Predictions of a model fitted to DFT for known or invented materials.

ScCuGe (#189) | ML-r2SCAN | ħω_p 1.81 eV
Sn3SiO8 (P3221) | ML-r²SCAN and HSE06 | static k value 5.99
Cr3O5(001) surface (#2), from the bulk band edges | ML-HSE06 | ionisation energy 6.10 eV
Hf (0001)–single-layer ZrS3 interface | ML-r²SCAN+rVV10 with HSE06 band edges (remark: this method failed a lab check) | electron Schottky barrier -0.02 eV
RaZrO3 (#221), vacancy-mediated Ra self-diffusion, ion charge: 2, path: the easiest | ML-r²SCAN on a learned potential's paths | diffusion barrier 4.44 eV
copper aluminium disulphide (#9), Al on the S site (Al_S) | ML-DD-RSH-CAM (remark: further charges may be stable) | (+1/0) defect level above the top of the valence band 1.74 eV
amorphous Te70Hf30 oxide | ML-r2SCAN (remark: a learned potential made the glass) | static dielectric constant 17.6
Y5Tl4Sn9Se16 (#166) | ML-r²SCAN+rVV10 | E_f -1.03 eV/atom
NaHoBr3Cl(001) surface (#5), from the bulk band edges | ML-HSE06 (remark: 4f levels left out) | ionisation energy 8.15 eV
Sr2NiTiO5 (#9) | ML-r²SCAN+U | E_f -2.87 eV/atom
CuPdF4 (#140) | ML-HSE06 | electronic part of the relative permittivity (ε_el) 3.03
Mg3W2O8(SeO3) (#2), (001) surface, from the bulk band edges | ML-HSE06 | ionisation energy 8.32 eV
SrCu3O3 (#12), neutral Cu vacancy defect (Vac_Cu), at the Cu-rich extreme | ML-r²SCAN+rVV10 | formation enthalpy 0.42 eV
amorphous H58Al22Mg14Si6 oxynitride with 25% N | ML-r²SCAN+rVV10 (remark: a learned potential made the glass) | ρ 2.95 g/cm^3
CuInZrSe3 (#63), Nb on the Zr site (Nb_Zr), optimal growth conditions for forming the defect | ML-r²SCAN with HSE06 band edges (remark: further charges may be stable) | formation energy ΔE_f with the Fermi level at the center of the bandgap 0.70 eV
La (111) on a quartz-type SiO2 (0001) substrate | ML-r²SCAN+rVV10 with HSE06 band edges | electron Schottky barrier 1.10 eV